compound & space group & system & theory & remark & result \\
\hline
NbSnBaN3 & #33 & - & ML-r2SCANh & - & electronic permittivity 6.38 \\
amorphous Si20As35Te45 & - & - & ML-r2SCAN+D3 & a learned potential made the glass & formation energy 0.07 eV/atom \\
Ag6Mn22GeSe24S8 & #166 & - & ML-r²SCAN & - & formation energy -0.75 eV/atom \\
SiGe2O6 & P-31m & neutral O vacancy, O-rich & ML-r²SCAN & - & formation energy 5.24 eV \\
CuNi7 & #12 & - & ML-r²SCAN & - & phonon-limited resistivity at 300 K 3.00 μΩ cm \\
CaAl2O4 & P21 & - & ML-r²SCAN & - & mean electron effective mass 0.46 m_e \\
Au6In2La5 & #12 & neutral vacancy on the indium sublattice, In-rich limit & ML-r²SCAN & - & formation energy 1.55 eV \\
a-Sb18Te21Se61 (at.%) & - & - & ML-HSE & a learned potential made the glass & estimated gap without tail states 1.35 eV \\